Estimated by a model fitted to DFT

With ML-predicted r2SCAN+rVV10, we obtain for PdSe$_{2}$(001)/AlAs(110) an ideal work of separation (W$_{sep}$) of 0.38 J/m2. With ML-predicted r2SCAN+rVV10, we obtain for Al(110)/Li$_{2}$ZrF$_{6}$(10$\bar{1}$0) (remark: this method failed a lab check: work of separation) an ideal work of separation (W$_{sep}$) of 0.21 J/m2.